Estimated by a model fitted to DFT

ML-predicted hybrid DFT (HSE06) predicts that Lu_Ga-Hᵢ in cubic GaAs has an E_b for E_F = E_v + E_g/2 (positive = bound) of 0.29 eV. ML-estimated hybrid DFT (HSE06) predicts that Li_Al-Si_Al in alpha-Al₂O₃ has an E_b for (Li_Al–Si_Al)³⁻ formed from Li_Al²⁻ + Si_Al⁻ (positive = bound) of -0.32 eV. ML-predicted hybrid DFT (HSE06) predicts that interstitial C next to interstitial H in zinc-blende GaP [F-43m] has an E_b for (Cᵢ–Hᵢ)⁻ formed from Cᵢ⁰ + Hᵢ⁻ (positive = bound) of 2.14 eV. ML-predicted hybrid DFT (HSE06) predicts that Ca_Sn-Sr_Sn in rutile SnO₂ has an E_b for n-type limit, E_F = E_c (positive = bound) of -1.56 eV. estimated hybrid DFT (HSE06) gives O_Zr-Sr_Zr in monoclinic HfZrO₄ [Pc, monoclinic] (ordered alloy) an E_b for (O_Zr–Sr_Zr)²⁻ formed from O_Zr⁰ + Sr_Zr²⁻ (positive = bound) of 1.02 eV. estimated hybrid DFT (HSE06) predicts that Re_Si-Sc_Si in alpha-quartz SiO₂ has an E_b for neutral pair from neutral constituents (positive = bound) of 4.15 eV. ML-estimated hybrid DFT (HSE06) gives F_Si-Cuᵢ in c-Si an E_b for (F_Si–Cuᵢ)⁰ formed from F_Si⁻ + Cuᵢ⁺ (positive = bound) of 1.66 eV. ML-estimated hybrid DFT (HSE06) predicts that Al_In-Ca_In in bixbyite In₂O₃ has an E_b for E_F = E_v + E_g/2 (positive = bound) of 0.06 eV. ML-hybrid DFT (HSE06) predicts that Ti_W-V_W in tungstenite (WS₂) [P6₃/mmc, hexagonal] has an E_b for n-type limit, E_F = E_c (positive = bound) of -1 eV. estimated hybrid DFT (HSE06) predicts that Mn_Zn-Sc_Zn in zinc-blende ZnSe [F4̄3m, cubic] has an E_b for (Mn_Zn–Sc_Zn)²⁺ formed from Mn_Zn⁺ + Sc_Zn⁺ (positive = bound) of -0.18 eV. surrogate hybrid DFT (HSE06) predicts that Sn on Si's site next to a vacancy of O in HfSiO4 [I41/amd] has an E_b for (Sn_Si–V_O)⁰ formed from Sn_Si⁰ + V_O⁰ (positive = bound) of 2.03 eV. ML-predicted hybrid DFT (HSE06) predicts that Fe on Al's site next to Y on Al's site in wurtzite AlN [P63mc] has an E_b for (Fe_Al–Y_Al)⁻ formed from Fe_Al⁻ + Y_Al⁰ (positive = bound) of 0.17 eV. surrogate hybrid DFT (HSE06) gives Si_Zn-Naᵢ in monoclinic InGaZnO₄ [P2/m, monoclinic] (ordered alloy) an E_b for (Si_Zn–Naᵢ)³⁺ formed from Si_Zn²⁺ + Naᵢ⁺ (positive = bound) of -0.65 eV. ML-estimated hybrid DFT (HSE06) gives C on N's site next to interstitial C in wurtzite GaN [P63mc] an E_b for (C_N–Cᵢ)²⁺ formed from C_N⁰ + Cᵢ²⁺ (positive = bound) of 2.22 eV. ML-predicted hybrid DFT (HSE06) gives Ag_Si-Ga_Si in beta-Si₃N₄ [P6₃/m, hexagonal] an E_b for (Ag_Si–Ga_Si)⁰ formed from Ag_Si⁰ + Ga_Si⁰ (positive = bound) of 0.48 eV. ML-hybrid DFT (HSE06) predicts that Hf_B-Ni_B in cubic BN [F4̄3m, cubic] has an E_b for neutral pair from neutral constituents (positive = bound) of 4.3 eV.